Rough figures, taken from calculations and perturbed at random

## monoclinic HfO2, Sr on the Hf sublattice next to Zr occupying one Hf site
approximate HSE06 results
pair binding energy for a Fermi level at mid-gap: -0.04 eV

## wurtzite GaN, Mn on Ga's site next to interstitial Be
approximate HSE06 results
complex binding energy for total charge +2: 0.18 eV